{"compound": "K2TlInO4", "space_group": "I-42m", "method": "ML-r2SCAN+rVV10 shifted to the HSE06 gap", "Δn(λ → ∞)": 0.113}
{"compound": "CoGeB6", "space_group": "Cmce", "system": "(110) surface, from the bulk band edges", "method": "ML-r²SCAN", "E_vac − E_CBM [eV]": 4.13}
{"compound": "TaVBa2", "space_group": "R-3m", "method": "ML-r²SCAN", "absolute spin polarisation at the Fermi level [%]": 2.9}
{"compound": "ordered SrMg0.4Zn0.6O2", "space_group": "P-1", "method": "ML-r²SCAN", "predicted lowest direct bandgap [eV]": 2.93}
{"compound": "NaMn3Br8", "space_group": "C2/m", "method": "ML-r²SCAN", "magnon band width [meV]": 30}
{"compound": "Sc8Mn2CuNi2Sn2", "space_group": "Cmm2", "method": "ML-r²SCAN", "optical reflectivity R at 450 nm [%]": 44.4}
{"compound": "ordered AgInTe0.5S1.5", "space_group": "P63cm", "method": "ML-r2SCAN+rVV10", "F_vib(100 K) [meV atom⁻¹]": 19.0}
{"compound": "Sr3SmRhO6", "space_group": "P-3", "method": "ML-r²SCAN", "maximum phonon wavenumber [cm⁻¹]": 593}
{"compound": "Mg2Be5GeIr2", "space_group": "P4/mbm", "method": "ML-r²SCAN", "lowest plasmon excitation energy [eV]": 18.8}
{"compound": "Ti4PdSn2", "space_group": "I4/mcm", "method": "ML-r²SCAN", "volume [A^3/atom]": 18.5}
{"compound": "Ta5AlP2", "space_group": "I4/mcm", "method": "ML-r²SCAN", "interband contribution to ε2 at 5 eV": 11.1}
{"compound": "Tb2Si3O9", "space_group": "C2/m", "system": "(100) surface", "method": "ML-r²SCAN", "remark": "4f levels left out", "predicted surface gap [eV]": 4.95}
{"compound": "Ca2BiI", "space_group": "R-3m", "method": "ML-r2SCAN shifted to the HSE06 gap+SOC", "Δn(λ → ∞)": 0.061}
{"compound": "Zr4ScSe4S4", "space_group": "R-3m", "method": "ML-r²SCAN", "square root of the mean-square Fermi velocity [×10⁵ m/s]": 5.11}
{"compound": "Tc3Ir4Ge", "space_group": "I4/mmm", "method": "ML-r²SCAN", "density of states at the Fermi energy [per eV per atom]": 0.60}
{"compound": "Sc3Nb2Al18Rh", "space_group": "P-6m2", "method": "ML-r²SCAN", "second-order elastic constant C13 [GPa]": 57}